Surrogate-model predictions

crystal	symmetry	system	theory	remark	result
2H-WSe2	P63/mmc	Hf at a site normally held by W and C occupying one Se site on neighbouring sites	estimated HSE06	-	neutral complex dissociation energy 0.49 eV
cubic CaF2	-	complex of a Be atom occupying a Ca site and O at a F site	ML-predicted HSE06	-	binding energy (positive if they attract) (Be_Ca(0) + O_F(0) → Be_Ca–O_F(0)) 0.72 eV
rutile GeO2	-	nearest-neighbor pair of a copper interstitial and fluorine replacing an oxygen atom	ML-estimated HSE06	-	binding energy of the pair in charge state 0 0.55 eV
m-HfO2	-	Li-on-Hf substitution next to Zr on the Hf sublattice	estimated HSE06	shallow levels aren't counted	thermodynamic 0/-1 level above the valence band 1.12 eV
wurtzite GaN	P63mc	Sb on Ga's site next to Ti on Ga's site	ML-estimated HSE06	-	binding energy (positive if they attract) (Sb_Ga(+2) + Ti_Ga(0) → Sb_Ga–Ti_Ga(+2)) 0.11 eV
α-Al2O3	-	first-neighbour pair formed by Mn at an interstitial site and La occupying one Al site	ML-HSE06	shallow levels aren't counted	E(+1/0) − E_VBM 5.44 eV
SiC	F-43m	Mn_Si bound to a nearest-neighbour Si vacancy carrying total charge +1, 3C	surrogate r2SCAN	-	migration barrier 5.81 eV
C	Fd-3m	Nb_C-H_i complex	ML-estimated HSE06	-	binding energy of the -1 complex 1.33 eV
wurtzite AlN	-	Be_i-Cl_i complex	ML-estimated HSE06	-	binding energy with the Fermi level at mid-gap 1.18 eV
β-Si3N4	-	V_N-V_Si complex	ML-HSE06	-	binding energy evaluated at mid-gap 4.54 eV
anatase TiO2	-	vacancy of O next to interstitial Fe	ML-HSE06	shallow levels aren't counted	transition level below conduction band (+4/+3) 1.44 eV
ZrO2	P42/nmc	+2 state of Se interstitial, tetragonal	ML-r2SCAN	-	activation energy for migration 1.44 eV
Ge-I	-	Cl on Ge's site next to interstitial F	ML-HSE06	-	binding energy of the neutral pair 1.7 eV
TiC	-	Ta(C) diffusing via V(C), rock-salt	ML-estimated r2SCAN	-	long-range migration barrier 4.91 eV
zinc-blende GaSb	-	Si_Sb-O_i pair	estimated HSE06	-	binding energy associated with Si_Sb(-1) + O_i(0) → Si_Sb–O_i(-1) 0.48 eV
HfSiO4	I41/amd	Fe replacing a Si atom next to Ge in place of one Si atom	estimated HSE06	-	neutral-state association energy 0.07 eV
YF3	-	diffusing Sn interstitials with charge +4, orthorhombic	surrogate r2SCAN	-	rate-limiting migration barrier 2.18 eV
tetragonal rutile SnO2	-	Ca at a Sn site paired with P on the O site	surrogate HSE06	-	defect-pair binding energy for Ca_Sn(-1) + P_O(+5) → Ca_Sn–P_O(+4) 4.59 eV
fluorite CeO2	-	substitutional Li on the Ce sublattice paired with a Cu_i interstitial	ML-HSE06	-	pair binding energy at total charge -1 2.3 eV
LiTaO3	R3c	-1 state of the N interstitial, rhombohedral	ML-r2SCAN	-	migration barrier 0.94 eV
WS2	P63/mmc	mobile interstitial Ga carrying total charge +1, bulk 2H	ML-estimated HSE06	-	energy barrier for diffusion (excluding formation) 1.22 eV
tetragonal SrTiO3	-	Ca on Ti's site next to Li on Ti's site	estimated HSE06	-	complex binding energy with E_F at mid-gap -0.39 eV
CdTe	F-43m	N migration by the vacancy mechanism, zinc-blende, on Te's site, paired with a vacancy of Te, charge +1	surrogate r2SCAN	-	kinetic barrier to long-range diffusion 1.54 eV
Si-I	-	substitutional S on the Si sublattice next to interstitial Li	ML-HSE06	-	binding energy for E_F pinned at the valence band's top -0.7 eV
hexagonal La2O3	-	Mg on La's site next to a vacancy of La	ML-HSE06	-	binding energy associated with Mg_La(-1) + v_La(0) → Mg_La–v_La(-1) 0.57 eV
alpha-quartz SiO2	P3221	Be_i defect directly beside a single C interstitial	surrogate HSE06	-	binding energy of the complex formed via Be_i(0) + C_i(-1) → Be_i–C_i(-1) 3.01 eV
cubic Sc2O3	Ia-3	Cl_O-N_O complex	surrogate HSE06	-	pair binding energy at total charge -2 -0.02 eV
cubic BN	-	lithium in place of one boron atom paired with a Na_B substitution	surrogate HSE06	-	binding energy (positive if they attract) (Li_B(-1) + Na_B(-1) → Li_B–Na_B(-2)) 1.17 eV
zinc-blende InP	F-43m	vacant In site paired with the Cu_i defect at nearest-neighbour distance	surrogate HSE06	shallow levels aren't counted	ε(-1/-2) − E_V 0.62 eV
bixbyite In2O3	Ia-3	Fe_In-N_i pair	ML-predicted HSE06	shallow levels aren't counted	energy of the 0/-1 transition above the valence band top 2.55 eV
TaN	-	N-site Ge with an adjacent N vacancy, WC-type	ML-estimated r2SCAN	-	migration barrier 5.27 eV
β-Ga2O3	-	interstitial fluorine next to a Li_i interstitial	ML-HSE06	-	binding energy in the neutral charge state 3.7 eV